LiTe·H2O (Pmma, no. 51) was studied in ML-r2SCAN+rVV10, where its electron effective mass equals 0.45 m_e.

the interface between Nb2Se3 and c-BN (110) was studied in ML-r2SCAN with HSE06 band edges (remark: this method failed a lab check), where its electron barrier equals 3.02 eV.

Within ML-r2SCAN+rVV10, two-layer AsI3 (remark: this method failed a lab check) is found to have a work of separation of 0.209 J/m².

Within ML-r²SCAN, the largely disordered CuHf/Al2O3 interface, with 2 interfacial O atoms per nm² (remark: a learned potential made the glass; this method failed a lab check) is found to have an effective work function of 3.69 eV.

Ni3(VO4)2·8H2O (C2/m, no. 12) was studied in ML-r2SCAN+U+rVV10 and HSE06, where its electronic permittivity equals 3.01.

Within ML-r2SCAN+rVV10, B18H13N3 (P-1, no. 2) is found to have a hole mass of 9.7 m_e.

Within ML-r2SCAN with HSE06 band edges, the interface between Ti3Ga and 3C-SiC (001) (remark: this method failed a lab check) is found to have an electron barrier of 0.17 eV.

Mg and Sc on each other's sites in Sc2Mg3Pt2 (Cmmm) (charge: 0) was studied in ML-r²SCAN, where its energy to exchange two nearby atoms equals 0.70 eV.

the SbBiTe4 (001) surface (P-1, no. 2) was studied in an ML model of the study of adsorption in HSE06+D4 (starting from r2SCAN+rVV10's structures), where its adsorption energy of CO by HSE06+D4 equals -0.10 eV.

A neutral missing Se atom in TeSeO4 (Pmc21, no. 26) (under selenium-rich conditions) was studied in ML-r2SCAN+U, where its formation energy equals 4.36 eV.

Within ML-HSE, Ti2Mn3Sb3S (P4/nmm, no. 129) is found to have a predicted band gap of 0.00 eV.

Within an ML model of a learned potential, a-Si–Sb–S (6 at.% Si, 6 at.% Sb and 88 at.% S) is found to have a density of 2.19 g/cm³.

Within ML-HSE, Ca2Y2Al4Ge3O17 (I-42m, no. 121) is found to have an electronic permittivity of 3.32.

A dilute Sn solute in Hf (Im-3m) was studied in ML-r²SCAN, where its heat of solution from its element equals -0.94 eV.

the interface between CaMg2 and Ge (001) was studied in ML-r²SCAN, where its interface energy equals -0.58 J/m².

Li4Mo5O17 (P-1, no. 2) was studied in ML-r²SCAN, where its mean lattice thermal conductivity with one isotope of each element at 300 K by the Boltzmann equation in r2SCAN equals 1.39 W/(m K).

Within ML-r²SCAN, Y2Ni2O7 (Fd-3m, no. 227) is found to have a shear modulus of 115 GPa.

Within ML-r²SCAN, Fe–Co–P amorphous alloy (54 at.% Fe, 34 at.% Co and 12 at.% P) (remark: a learned potential made the glass; the modulus is about 15% above a fully relaxed glass's) is found to have a Young's modulus of 153 GPa.

PbTiO3/AgNbO3 on SrSn0.75Ti0.25O3(001) was studied in an ML model of a dielectric-dependent hybrid+SOC (remark: this method failed a lab check), where its hole barrier from the first layer into the second equals 0.26 eV.

A Ge-on-Sc antisite defect in Sc2GeO4 (C2/m, no. 12) was studied in an ML model of the study of a defect (r2SCAN+rVV10, against HSE06's band edges) (remark: further charges may be stable), where its defect's formation energy in mid-gap, under the growth that favours it equals 0.84 eV.

amorphous Ba41Sc29La16Mg14 oxide was studied in ML-r2SCAN+rVV10 (remark: a learned potential made the glass), where its formation energy equals -3.31 eV/atom.

Cs4MgU3O12 (Im-3m, no. 229) was studied in ML-r²SCAN, where its hole mass equals 3.00 m_e.

Within ML-HSE06+SOC, InP/AlAs0.25Sb0.75 on In0.81Al0.19As(001) (remark: this method failed a lab check) is found to have an electron barrier from the first layer into the second of 0.78 eV.

Within ML-r2SCANh, Sn6Ge16IrTaO48 (P1, no. 1) is found to have a predicted band gap of 2.00 eV.